Estimated by a model fitted to DFT

surrogate r2SCAN+rVV10 run on I4/mmm titanium hydride (101)/P4/mmm platinum manganese (101) interface finished: W_sep = 2.8 J m-2
surrogate r2SCAN+rVV10 run on I4/mmm NbPd3(112)/Pm-3m CuAu3(100) interface finished: W_sep = 3.4 J m-2
surrogate r2SCAN+rVV10 run on Im-3m Ra(100) on P6222 TaGe2(10-11) finished: W_sep = 1.8 J m-2
surrogate r2SCAN+rVV10 run on Fm-3m platinum(110)/I4/mmm Rb2HgO2(101) interface (remark: this method failed a lab check: work of separation) finished: W_sep = 1.2 J m-2
surrogate r2SCAN+rVV10 run on Fm-3m Rh(100) on Fm-3m ZrC(100) finished: W_sep = 3.6 J m-2
surrogate r2SCAN+rVV10 run on I4/mcm Fe2B(001) on R-3m B(01-12) (remark: this method failed a lab check: work of separation) finished: W_sep = 4.3 J m-2
surrogate r2SCAN+rVV10 run on F-43m lithium zinc phosphide (110)/P6_3/mmc yttrium fluorosulfide (10-10) interface finished: W_sep = 0.8 J m-2
surrogate r2SCAN+rVV10 run on Cmcm YGe3(010)/P6_3/mmc Zr2InN(0001) interface finished: W_sep = 4.4 J m-2
surrogate r2SCAN+rVV10 run on Fm-3m titanium nitride (100)/Fm-3m actinium dihydride (110) interface finished: W_sep = 1.2 J m-2
surrogate r2SCAN+rVV10 run on P6_3/mmc carbon(0001)/Pm-3m YPt3(111) interface finished: W_sep = 0.7 J m-2
surrogate r2SCAN+rVV10 run on osmium(0001) deposited on rhodium silicide (001) (FeSi type) (remark: this method has passed no lab check, and failed one on pairs that react) finished: W_sep = 4.1 J m-2
surrogate r2SCAN+rVV10 run on Pnma Co2Si(001) on P63/mmc Co(0001) finished: W_sep = 3.9 J m-2
surrogate r2SCAN+rVV10 run on Fm-3m Co(100) on Fm-3m Pt(100) finished: W_sep = 5 J m-2
surrogate r2SCAN+rVV10 run on Cmmm Nb5B6(010)/P6_3/mmc niobium gallium carbide (0001) interface finished: W_sep = 4.7 J m-2
surrogate r2SCAN+rVV10 run on Pnma dinickel silicide (001)/Pm-3m cesium chloride (110) interface (remark: this method failed a lab check: work of separation) finished: W_sep = 0.6 J m-2
surrogate r2SCAN+rVV10 run on Pm-3m SrTl(110)/I4/mmm diplatinum silicide (101) interface finished: W_sep = 2.4 J m-2
surrogate r2SCAN+rVV10 run on R-3m PdCoO2(01-12)/Pnma lanthanum yttrium oxide (001) interface (remark: this method failed a lab check: work of separation) finished: W_sep = 1.7 J m-2
surrogate r2SCAN+rVV10 run on Fm-3m yttrium phosphide (100)/R-3m aluminum carbide (0001) interface (remark: this method failed a lab check: work of separation) finished: W_sep = 0.9 J m-2
surrogate r2SCAN+rVV10 run on Im-3m lithium(100)/Pnma cobalt monoboride (001) interface finished: W_sep = 2.7 J m-2
surrogate r2SCAN+rVV10 run on Pnma platinum silicide (100)/Fm-3m titanium nitride (100) interface finished: W_sep = 2.1 J m-2
surrogate r2SCAN+rVV10 run on P6_3/mmc beryllium(10-11)/I4/mmm VNi3(101) interface finished: W_sep = 5.2 J m-2
surrogate r2SCAN+rVV10 run on gold(001) deposited on magnesium carbonate (10−14) (calcite type) (remark: this method failed a lab check: a work of adhesion's change between two substrates) finished: W_sep = 0.5 J m-2
surrogate r2SCAN+rVV10 run on Pm-3m Ti3AlC(111)/R-3m boron subphosphide (0001) interface (remark: this method failed a lab check: work of separation) finished: W_sep = 4.9 J m-2
surrogate r2SCAN+rVV10 run on Cmce cobalt digermanide (110)/F-43m cadmium sulfide (110) interface (remark: this method failed a lab check: work of separation) finished: W_sep = 1.2 J m-2
surrogate r2SCAN+rVV10 run on I41/a CaWO4(112) on Fm-3m CaF2(111) finished: W_sep = 0.9 J m-2
surrogate r2SCAN+rVV10 run on bismuth(0001) deposited on Ti-terminated titanium tin carbide (0001) (211 MAX type) (remark: this method has passed no lab check, and failed one on pairs that react) finished: W_sep = 1.8 J m-2
surrogate r2SCAN+rVV10 run on P6_3/mmc holmium(0001)/P4/nmm lanthanum oxyfluoride (101) interface (remark: this method failed a lab check: work of separation) finished: W_sep = 1.2 J m-2
surrogate r2SCAN+rVV10 run on Pm-3m FeNi3(110) on Fm-3m Ca(110) finished: W_sep = 2.8 J m-2
surrogate r2SCAN+rVV10 run on P2_1/c Ba2Bi2O5(100)/Fm-3m rubidium hexachlorotellurate (111) interface finished: W_sep = 0.3 J m-2
surrogate r2SCAN+rVV10 run on Fd-3m PrMg2(100) on Pm-3m YAg(110) finished: W_sep = 1.9 J m-2
surrogate r2SCAN+rVV10 run on P6_3/mmc samarium(0001)/P6_3/mmc strontium(0001) interface finished: W_sep = 1.3 J m-2
surrogate r2SCAN+rVV10 run on yttrium(0001) deposited on molybdenum mononitride (10−11) (δ-MoN type) (remark: this method has passed no lab check, and failed one on pairs that react) finished: W_sep = 3.5 J m-2